Within ML-DD-RSH-CAM, a Te substitutional on O in Ca<sub>4</sub>AcO(BO<sub>3</sub>)<sub>3</sub> (Cm) (remark: further charges may be stable) is found to have an acceptor level (0/1-) above E<sub>v</sub> of 6.4 eV.

Within ML-r2SCAN with HSE06 band edges, a Mg substitutional on Ga in monocalcium gallate (Pna2<sub>1</sub>) (remark: further charges may be stable) is found to have an acceptor level (0/1-) above E<sub>v</sub> of 1.6 eV.

Within ML-HSE06, a S substitutional on F in Al<sub>2</sub>SiO<sub>4</sub>F<sub>2</sub> (P4<sub>2</sub>/mnm) (remark: further charges may be stable) is found to have an acceptor level (0/1-) above E<sub>v</sub> of 3.9 eV.

Te on the Ge site in Li<sub>2</sub>GeTe<sub>3</sub> (Cc) was studied in ML-r2SCAN with HSE06 band edges (remark: further charges may be stable), where its acceptor level (0/1-) above E<sub>v</sub> equals 1.1 eV.

A vacant Al site in Al<sub>5</sub>As<sub>3</sub>S<sub>3</sub> (Cm) was studied in ML-r2SCAN+rVV10 with HSE06 band edges (remark: further charges may be stable), where its acceptor level (0/1-) above E<sub>v</sub> equals 0.8 eV.

Al on the Nb site in aluminum orthoniobate (P2/c) was studied in ML-HSE06 (remark: further charges may be stable), where its acceptor level (0/1-) above E<sub>v</sub> equals 1.1 eV.

Within ML-r2SCAN with HSE06 band edges, a Mg substitutional on Y in yttrium sesquioxide (P-3m1) (remark: further charges may be stable) is found to have an acceptor level (0/1-) above E<sub>v</sub> of 1.0 eV.

A N substitutional on Se in Cu<sub>2</sub>CdGeSe<sub>2</sub>S<sub>2</sub> (Fmm2) was studied in ML-r2SCAN with HSE06 band edges (remark: further charges may be stable), where its acceptor level (0/1-) above E<sub>v</sub> equals 0.2 eV.

Ti vacancy in Cs2TiSe3 (Cmcm) was studied in ML-r2SCAN+rVV10 with HSE06 band edges (remark: further charges may be stable), where its acceptor level (0/1-) above E<sub>v</sub> equals 1.1 eV.

Zr on Ca's site in Ca6ZrO8 (Fm-3m) was studied in ML-HSE06 (remark: further charges may be stable), where its acceptor level (0/1-) above E<sub>v</sub> equals 5.6 eV.

Within ML-r2SCAN with HSE06 band edges, a Mn substitutional on Hg in MgHgZn<sub>2</sub>S<sub>4</sub> (magnesium mercury zinc sulfide) (I-42m) (remark: further charges may be stable) is found to have an acceptor level (0/1-) above E<sub>v</sub> of 2.9 eV.

A N substitutional on O in IrP<sub>3</sub>O<sub>9</sub> (P-1) was studied in ML-r2SCAN with HSE06 band edges (remark: further charges may be stable), where its acceptor level (0/1-) above E<sub>v</sub> equals 1.6 eV.

An O substitutional on P in boron monophosphide (P6<sub>3</sub>mc) was studied in ML-r2SCAN with HSE06 band edges (remark: further charges may be stable), where its acceptor level (0/1-) above E<sub>v</sub> equals 1.6 eV.

Within ML-HSE06, a Mg substitutional on Sb in cadmium monoantimonide (Pbca) (remark: further charges may be stable) is found to have an acceptor level (0/1-) above E<sub>v</sub> of 0.0 eV.

A Li substitutional on Mg in MgSnAs<sub>2</sub> (magnesium tin arsenide) (I-42d) was studied in ML-r2SCAN+rVV10 with HSE06 band edges (remark: further charges may be stable), where its acceptor level (0/1-) above E<sub>v</sub> equals 0.0 eV.

C on N's site in Ca4TiN4 (P-1) was studied in ML-HSE06 (remark: further charges may be stable), where its acceptor level (0/1-) above E<sub>v</sub> equals 1.3 eV.

Within ML-HSE06, a Sb substitutional on Te in KLi<sub>3</sub>Te<sub>2</sub> (potassium lithium telluride) (C2/m) (remark: further charges may be stable) is found to have an acceptor level (0/1-) above E<sub>v</sub> of 1.2 eV.

F on O's site in MgSO4 (Cmcm) was studied in ML-r2SCAN with HSE06 band edges (remark: further charges may be stable), where its acceptor level (0/1-) above E<sub>v</sub> equals 3.9 eV.

A Te substitutional on I in Cs<sub>2</sub>BH<sub>2</sub>IO<sub>3</sub> (P2<sub>1</sub>/m) was studied in ML-r2SCAN with HSE06 band edges (remark: further charges may be stable), where its acceptor level (0/1-) above E<sub>v</sub> equals 2.4 eV.

A Sb substitutional on Te in Ag<sub>2</sub>Al<sub>2</sub>Te<sub>3</sub>S (C2) was studied in ML-DD-RSH-CAM (remark: further charges may be stable), where its acceptor level (0/1-) above E<sub>v</sub> equals 0.9 eV.

Within ML-r2SCAN with HSE06 band edges, a Tb substitutional on Zr in Sr<sub>6</sub>CaZr(BO<sub>3</sub>)<sub>6</sub> (R-3) (remark: further charges may be stable; 4f levels left out) is found to have an acceptor level (0/1-) above E<sub>v</sub> of 1.3 eV.

Within ML-r2SCAN with HSE06 band edges, a Pb substitutional on Tl in dithallium trisulfide (I4<sub>1</sub>/amd) (remark: further charges may be stable) is found to have an acceptor level (0/1-) above E<sub>v</sub> of 0.8 eV.

A C substitutional on As in iridium triarsenide (Im-3) was studied in ML-r2SCAN with HSE06 band edges (remark: further charges may be stable), where its acceptor level (0/1-) above E<sub>v</sub> equals 0.0 eV.

Within ML-HSE06, a Sb substitutional on As in lanthanum diarsenide (P2<sub>1</sub>/c) (remark: further charges may be stable) is found to have an acceptor level (0/1-) above E<sub>v</sub> of 0.5 eV.

Within ML-HSE06, a F substitutional on S in PdSeS (P2<sub>1</sub>2<sub>1</sub>2<sub>1</sub>) (remark: further charges may be stable) is found to have an acceptor level (0/1-) above E<sub>v</sub> of 0.6 eV.

A lead vacancy (V_Pb) in Li₂PbS₄Si (P-1) was studied in ML-r2SCAN with HSE06 band edges (remark: further charges may be stable), where its acceptor level (0/1-) above E<sub>v</sub> equals 0.6 eV.

Nb vacancy in CaNb2Te4 (P21/c) was studied in ML-r2SCAN+rVV10 with HSE06 band edges (remark: further charges may be stable), where its acceptor level (0/1-) above E<sub>v</sub> equals 0.1 eV.

A vacant Mg site in CuMg<sub>2</sub>InSe<sub>4</sub> (copper magnesium indium selenide) (I-42m) was studied in ML-HSE06 (remark: further charges may be stable), where its acceptor level (0/1-) above E<sub>v</sub> equals 0.5 eV.

Pr on As's site in LiAsSe2 (Cc) was studied in ML-HSE06 (remark: further charges may be stable; 4f levels left out), where its acceptor level (0/1-) above E<sub>v</sub> equals 1.3 eV.

N on O's site in SrWO4 (P4/nbm) was studied in ML-r2SCAN with HSE06 band edges (remark: further charges may be stable), where its acceptor level (0/1-) above E<sub>v</sub> equals 2.5 eV.

Within ML-r2SCAN with HSE06 band edges, a B substitutional on Si in Ba<sub>2</sub>Si<sub>5</sub>N<sub>8</sub> (Pmn2<sub>1</sub>) (remark: further charges may be stable) is found to have an acceptor level (0/1-) above E<sub>v</sub> of 1.0 eV.

A N substitutional on P in IrPTe (Pbca) was studied in ML-r2SCAN with HSE06 band edges (remark: further charges may be stable), where its acceptor level (0/1-) above E<sub>v</sub> equals 1.3 eV.